- YPd4Zn2 (P42/mnm, tetragonal): ML-r2SCAN unscreened plasma frequency 4.5 eV
- SnSbF9 (P-3, trigonal): ML-r2SCAN+rVV10 rigidity modulus 16 GPa
- Bi4O7 (P-1, triclinic): ML-r2SCAN (remark: without LO-TO splitting) highest Γ-point phonon frequency 651 cm⁻¹
- VRu3 (P-6m2), Ru migration by the vacancy mechanism, path: the easiest: ML-r2SCAN on a learned potential's paths Em 1.5 eV